Machine-learning estimates, not calculations

crystal & theory & remark & interfacial work of separation [J/m^2] \\
\hline
interface between Ir(001) and Ta-terminated tungsten carbide-structured TaN(0001) & estimated r2SCAN+rVV10 & this method has passed no lab check, and failed one on pairs that react & 7 \\
P63/m Ti3Se4(10-10) on Fd-3m MgCu2(110) & estimated r2SCAN+rVV10 & - & 1.7 \\
CoSi(100)/AuSn(10-11) interface & estimated r2SCAN+rVV10 & - & 2 \\
CrB(111)/VN(100) interface & estimated r2SCAN+rVV10 & - & 2.2 \\